Learned estimates of DFT results for possibly hypothetical materials:

| formula | space group | method | elastic shear modulus [GPa] |
|---|---|---|---|
| Ca2Ni4Ge3P | P-4m2 | ML-DFT (r2SCAN) | 46.6 |